Surrogate-model predictions for possibly hypothetical materials:

* Y5Cr3 (P4/mmm): ML-r2SCAN imaginary part of the dielectric constant due to interband transitions at 1.25 eV 22.8
* HoAgPb (F-43m): ML-r2SCAN imaginary part of the dielectric constant due to interband transitions at 1.25 eV 18.0
* Ca2ZnSi (Amm2): ML-r2SCAN imaginary part of the dielectric constant due to interband transitions at 1.25 eV 18.1
* Sr3Ni2K2As4 (P-3m1): ML-r2SCAN imaginary part of the dielectric constant due to interband transitions at 1.25 eV 6.2
* YMn6Sn (Imm2): ML-r2SCAN imaginary part of the dielectric constant due to interband transitions at 1.25 eV 30.2
* Sr4Ga2Ni3Sn4As (R3m): ML-r2SCAN+rVV10 imaginary part of the dielectric constant due to interband transitions at 1.25 eV 15.8
* Y3Co4Zn2 (C2/m): ML-r2SCAN imaginary part of the dielectric constant due to interband transitions at 1.25 eV 29.3
* Al2Ga9Ni10Sn2 (Pnma): ML-r2SCAN imaginary part of the dielectric constant due to interband transitions at 1.25 eV 24.9
* Mg4PdGa (F-43m): ML-r2SCAN imaginary part of the dielectric constant due to interband transitions at 1.25 eV 48.5
* ZrIrPtAl (F-43m): ML-r2SCAN imaginary part of the dielectric constant due to interband transitions at 1.25 eV 22.2
* ordered Sr4.5Ca0.5Si3 (I4/m): ML-r2SCAN imaginary part of the dielectric constant due to interband transitions at 1.25 eV 8.1
* C3InGa (Cmcm): ML-r2SCAN imaginary part of the dielectric constant due to interband transitions at 1.25 eV 8.5
* HfZn3 (Cmcm): ML-r2SCAN imaginary part of the dielectric constant due to interband transitions at 1.25 eV 30.8
* Mg2InP2 (Ibam): ML-r2SCAN imaginary part of the dielectric constant due to interband transitions at 1.25 eV 4.11
* ZnNb5Mo4 (P4/mmm): ML-r2SCAN imaginary part of the dielectric constant due to interband transitions at 1.25 eV 44.5
* Zr2Hf2Pt (C2/m): ML-r2SCAN imaginary part of the dielectric constant due to interband transitions at 1.25 eV 34.1